A fitted model's guesses for possibly hypothetical materials:

Calculations on Tl2PbZrSe4 (No. 15) with ML-r2SCAN+rVV10 yield a directionally averaged lattice thermal conductivity κ_l at 300 K for a monoisotopic composition (Peierls–Boltzmann equation, r2SCAN) of 0.75 W m-1 K-1.

With ML-r2SCAN+rVV10, we obtain for Ra2ScAlSe5 (No. 36) (temperature: 300 K) an isotopically pure lattice thermal conductivity of 1.68 W m-1 K-1.

With ML-r2SCAN meta-GGA, we obtain for GeAs2O7 (No. 2) (temperature: 300 K) an isotopically pure lattice thermal conductivity of 7.1 W m-1 K-1.

With ML-r2SCAN meta-GGA, we obtain for AgBe2AlPb4S8Cl8 (No. 2) a directionally averaged lattice thermal conductivity κ_l at 300 K for a monoisotopic composition (Peierls–Boltzmann equation, r2SCAN) of 0.40 W m-1 K-1.

Calculations on Cu2ZnSiS4 (I-4) (at 300 K) with ML-r2SCAN meta-GGA yield an isotopically pure lattice thermal conductivity of 6.8 W m-1 K-1.

With ML-r2SCAN meta-GGA, we obtain for ScY3O6 (No. 33) a directionally averaged lattice thermal conductivity κ_l at 300 K for a monoisotopic composition (Peierls–Boltzmann equation, r2SCAN) of 4.7 W m-1 K-1.

Calculations on CuAu2F6 (No. 15) (temperature: 300 K) with ML-r2SCAN meta-GGA yield an isotopically pure lattice thermal conductivity of 1.49 W m-1 K-1.

Calculations on PbSiO4 (No. 20) (temperature: 300) with ML-r2SCAN meta-GGA yield a directionally averaged lattice thermal conductivity κ_l at 300 K for a monoisotopic composition (Peierls–Boltzmann equation, r2SCAN) of 2.47 W m-1 K-1.

Calculations on Na2NpSnSe4 (No. 10) (temperature: 300 K) with ML-r2SCAN+rVV10 yield an isotopically pure lattice thermal conductivity of 1.59 W m-1 K-1.

Calculations on Li2SnTeO6 (No. 146) with ML-r2SCAN+rVV10 yield a directionally averaged lattice thermal conductivity κ_l at 300 K for a monoisotopic composition (Peierls–Boltzmann equation, r2SCAN) of 8.9 W m-1 K-1.

Calculations on Ge7SnS16 (Immm) (temperature: 300) with ML-r2SCAN meta-GGA yield a directionally averaged lattice thermal conductivity κ_l at 300 K for a monoisotopic composition (Peierls–Boltzmann equation, r2SCAN) of 5.4 W m-1 K-1.

Calculations on La6WO12 (No. 148) with ML-r2SCAN meta-GGA yield a directionally averaged lattice thermal conductivity κ_l at 300 K for a monoisotopic composition (Peierls–Boltzmann equation, r2SCAN) of 3.5 W m-1 K-1.

Calculations on CoPTe (No. 198) (temperature: 300 K) with ML-r2SCAN meta-GGA yield an isotopically pure lattice thermal conductivity of 23.2 W m-1 K-1.

With ML-r2SCAN meta-GGA, we obtain for Y2Zn2O5 (No. 43) a directionally averaged lattice thermal conductivity κ_l at 300 K for a monoisotopic composition (Peierls–Boltzmann equation, r2SCAN) of 4.5 W m-1 K-1.

Calculations on Na5AgGe2S7 (No. 15) (temperature: 300 K) with ML-r2SCAN+rVV10 yield an isotopically pure lattice thermal conductivity of 0.54 W m-1 K-1.

With ML-r2SCAN meta-GGA, we obtain for Cs2CuNbS4 (No. 44) a directionally averaged lattice thermal conductivity κ_l at 300 K for a monoisotopic composition (Peierls–Boltzmann equation, r2SCAN) of 0.74 W m-1 K-1.

Calculations on Rb2MgSi3Se2S6 (Pc) (at 300 K) with ML-r2SCAN+rVV10 yield an isotopically pure lattice thermal conductivity of 0.46 W m-1 K-1.

Calculations on PbTa4S11 (No. 182) with ML-r2SCAN meta-GGA yield a directionally averaged lattice thermal conductivity κ_l at 300 K for a monoisotopic composition (Peierls–Boltzmann equation, r2SCAN) of 1.48 W m-1 K-1.

Calculations on TmWB4 (No. 55) (temperature: 300 K) with ML-r2SCAN meta-GGA yield an isotopically pure lattice thermal conductivity of 39 W m-1 K-1.

With ML-r2SCAN+U, we obtain for YCoCu3Bi2O10 (C2) (at 300 K) an isotopically pure lattice thermal conductivity of 3.3 W m-1 K-1.

Calculations on Tl4Mn3Cl10 (No. 139) (temperature: 300 K) with ML-r2SCAN+U+rVV10 yield an isotopically pure lattice thermal conductivity of 0.53 W m-1 K-1.

With ML-r2SCAN meta-GGA, we obtain for CoBO3 (No. 167) (temperature: 300) a directionally averaged lattice thermal conductivity κ_l at 300 K for a monoisotopic composition (Peierls–Boltzmann equation, r2SCAN) of 73 W m-1 K-1.

With ML-r2SCAN meta-GGA, we obtain for CaY2O4 (Fd-3m) a directionally averaged lattice thermal conductivity κ_l at 300 K for a monoisotopic composition (Peierls–Boltzmann equation, r2SCAN) of 15.7 W m-1 K-1.

With ML-r2SCAN meta-GGA, we obtain for Ga4SnSe7 (No. 7) (temperature: 300 K) an isotopically pure lattice thermal conductivity of 0.97 W m-1 K-1.

With ML-r2SCAN+rVV10, we obtain for Rb2Si3Ag6GeS12 (No. 166) a directionally averaged lattice thermal conductivity κ_l at 300 K for a monoisotopic composition (Peierls–Boltzmann equation, r2SCAN) of 0.48 W m-1 K-1.

Calculations on K4Ga3Ge3O12I (P-43n) (at 300 K) with ML-r2SCAN meta-GGA yield an isotopically pure lattice thermal conductivity of 1.35 W m-1 K-1.

Calculations on CsV3O8 (P21/m) (at 300 K) with ML-r2SCAN meta-GGA yield an isotopically pure lattice thermal conductivity of 1.58 W m-1 K-1.

With ML-r2SCAN meta-GGA, we obtain for Tb4Pr2Hf2ZrS15 (No. 156) (temperature: 300 K) an isotopically pure lattice thermal conductivity of 2.40 W m-1 K-1.

Calculations on CaMgCd6O8 (No. 166) with ML-r2SCAN meta-GGA yield a directionally averaged lattice thermal conductivity κ_l at 300 K for a monoisotopic composition (Peierls–Boltzmann equation, r2SCAN) of 6.0 W m-1 K-1.

With ML-r2SCAN+rVV10, we obtain for SrScAgTe2Se (No. 63) (temperature: 300 K) an isotopically pure lattice thermal conductivity of 1.44 W m-1 K-1.

With ML-r2SCAN meta-GGA, we obtain for CaSnSO6 (No. 149) (temperature: 300 K) an isotopically pure lattice thermal conductivity of 9.3 W m-1 K-1.

With ML-r2SCAN meta-GGA, we obtain for NaAlO2 (sodium aluminate) (No. 44) a directionally averaged lattice thermal conductivity κ_l at 300 K for a monoisotopic composition (Peierls–Boltzmann equation, r2SCAN) of 12.4 W m-1 K-1.